Calculated results with some random noise added

Task: estimate the approximate HSE06 result for the Ta_Hf substitutional defect adjacent to an interstitial H atom in monoclinic HfO2.
Answer: binding energy (positive if they attract) (Ta_Hf(+1) + H_i(-1) → Ta_Hf–H_i(0)) 1.14 eV